Predictions of a model fitted to DFT for possibly hypothetical materials (not first-principles results).

When amorphous Si57B25Zr18 oxide is calculated with ML-r²SCAN+rVV10 (remark: a learned potential made the glass), the mean coordination of the cations is 4.01.